# A fitted model's guesses for possibly hypothetical materials

With ML-r2SCAN+rVV10, we obtain for Ba18AsPt3N2 in Pmm2, No. 25 a plasma frequency ω_p of 1.12 eV.